# Neural-network predictions (not first-principles results)

ML-DFT-HSE06 run on Cs2Ca2YbMg3P5 [P21/c] finished: predicted electronic band gap = 1.33 eV
ML-DFT-HSE06 run on Sc4SO5 [P21/m] finished: predicted electronic band gap = 2.88 eV
ML-DD-RSH-CAM with spin-orbit coupling run on LiAlSiO4 [R3] finished: predicted electronic band gap = 9.93 eV
ML-DFT-HSE06 run on Ba2CoMoO6 [Fm-3m] finished: predicted electronic band gap = 2.83 eV
ML-DFT-HSE06 run on NaTl2Pb [I4/mmm] finished: predicted electronic band gap = 0.00 eV
ML-DFT-HSE06 run on Ca3Mn3Tl3NiBr20 [P-3] finished: predicted electronic band gap = 1.75 eV
ML-DFT-HSE06 run on RbAgMnCl4 [Cmcm] finished: predicted electronic band gap = 4.14 eV
ML-DFT-HSE06 run on RaCr8O14 [Pbam] finished: predicted electronic band gap = 0.15 eV
ML-DFT-HSE06 run on SnC5ONH4SCl [P-1] finished: predicted electronic band gap = 3.19 eV
ML-DFT-HSE06 run on Sr3Li7Fe3As4H2O22 [P-1] finished: predicted electronic band gap = 3.59 eV
ML-GW (G0W0 from r2SCAN) run on C12H22Si2 [P21/c] finished: predicted electronic band gap = 6.91 eV
ML-DFT-HSE06 run on Ba3Ta2Se9 [P21/c] finished: predicted electronic band gap = 1.65 eV